Please note that all values here are machine-learned estimates of the indicated method's results, not actual calculations or measurements. Some random noise has been added.

For the Ir(111)/YF3(111) (β-YF3 structure) stack with 12.6 atoms/nm² of Cl between the layers (remark: not checked against measurements), the ML-r2SCAN film-substrate work of separation (including relaxation, with the impurity remaining on the surface where it is more stable) is 0.3 J/m2.
The value we adopt for the ML-r2SCAN bulk-to-interface segregation energy of substitutional N where W5Si3 meets Si(111) (remark: an idealized interface) is about -2.40 eV.
At the ML-HSE06 level, the binding energy (neutral pair relative to its separate neutral parts, positive if bound) for a defect pair in monolayer MoSe2 with H at a site normally held by Se next to Ru occupying one Mo site is 1.4 eV.
Density functional theory with ML-HSE06 puts the defect-defect binding energy for the nearest-neighbour configuration of one H atom in place of a host O atom and Mo at an interstitial site in hexagonal La2O3 (remark: all defects neutral) at 3.37 eV.
The ML-r2SCAN result for the relaxed work of separation (impurity left on the energetically preferred surface) of Ru(0001) on CuAl2-type Ni2B(101) with C at 13.4 atoms per nm² where the two meet (remark: not checked against measurements) is about 3.31 J/m2.
ML-HSE06 predicts the association energy (energy released on pairing, with all species neutral) for the nearest-neighbour pair of the Si_Se substitutional defect and a vacant W site in monolayer WSe2 to be 2.0 eV.
In the ML-r2SCAN+rVV10 description of the Re(0001)/tugarinovite-type MoO2(-101) junction incorporating a sheet density of 9.9e14 N atoms per cm² (remark: this method has passed no lab check, and failed one on pairs that react), the relaxed work of separation (cost per unit area of detaching the film, with the impurity on the more favourable face) is 0.71 J/m².
The ML-r2SCAN interfacial work of separation (both surfaces relaxed, impurity retained by the one that binds it more strongly) for a film of Au(111) on Ga2O3(11-20) (corundum structure) with F at a dose of 5.2e14 cm^-2 at the interface (remark: not checked against measurements) is about 1.1 J/m2.
[ML-HSE06] The pairing energy (isolated neutral defects minus neutral pair, positive if bound) for a defect pair in La2O3 with Mn at a site normally held by La next to Ba substituting for La is 0.9 eV.
At the ML-r2SCAN level, the minimum segregation energy (interface minus semiconductor interior, at the most favourable site) for interstitial Ti at the amorphous In0.8Nb0.2O1.7/Si(001) interface (remark: an idealized interface; a learned potential made the glass) is -2.1 eV.
ML-HSE06 pair binding energy for an interstitial Co atom paired with interstitial N at nearest-neighbour distance in SiGe, ordered as zinc blende (the real alloy is random) (remark: all defects neutral): 1.67 eV.
This section concerns the Ag-on-Si substitution and an extra B atom between lattice sites in adjacent positions in the SiGe, ordered as zinc blende (the real alloy is random) lattice, whose pair binding strength (energy by which the neutral pair lies below its separate neutral constituents) in ML-HSE06 is 2.9 eV.
